{"compound": "ordered AgW0.5Mo0.5O3", "space_group": "Fm-3m", "method": "ML-DFT-r2SCAN", "cohesive energy [eV/atom]": 5.2}
{"compound": "Y3Ti2Mo4Pt3", "space_group": "R3", "method": "ML-DFT-r2SCAN", "cohesive energy [eV/atom]": 5.7}